Machine-learning estimates, not calculations

α-Al2O3, Ga_Al-Nb_Al pair by ML-predicted HSE06 → binding energy of the 0 complex 0.11 eV